Estimates, from a fitted model

# ML-estimated volume per atom [Å³/atom]; ML-estimated bulk modulus B [GPa]; ML-estimated Debye temperature [kelvin]; ML-estimated enthalpy of formation ΔH_f [eV/atom]; ML-estimated room-temperature thermal conductivity [W/(m K)]
Ti<sub>5</sub>H<sub>9</sub>SO<sub>2</sub> 8.24 103 590 -1.03 4.68
CeIrSi<sub>2</sub> 18.49 135 284 -0.97 12.4
NdH₃CSeO₇ 11.43 48.7 323 -1.72 1.21
cubic Ni<sub>2</sub>O [Fd-3m] 10.01 182 397 -0.63 23.0
Sr<sub>4</sub>As<sub>2</sub>S 29.7 44.3 254 -1.57 1.17
CaFeAg<sub>2</sub>F<sub>7</sub> 14.03 60 272 -2.50 0.99
CuRh<sub>1.44</sub>Pt<sub>0.56</sub>Se<sub>4</sub> 19.14 99 212 -0.42 1.71
RbSi₃HWO₉ 13.61 65 423 -2.62 2.51
LiTlC<sub>4</sub>N<sub>4</sub> 19.04 11.7 148 0.20 1.74
LaYb 39.9 20.0 128 -0.04 15.4
TiPdSb 18.35 113 255 -0.64 3.09
Ca<sub>0.9</sub>Ba<sub>0.1</sub>Cu<sub>3</sub>Ti<sub>4</sub>O<sub>12</sub> 10.13 212 634 -2.60 3.10
Pr<sub>5</sub>Ga<sub>4</sub> 26.9 56 216 -0.62 1.67
ordered Rb<sub>1.5</sub>Cs<sub>0.5</sub>Te 50.2 11.7 110 -1.21 1.02
LiTi<sub>6</sub>In<sub>6</sub> 19.15 96 323 -0.28 9.9
ErClO<sub>4</sub> 14.48 53 295 -1.51 2.30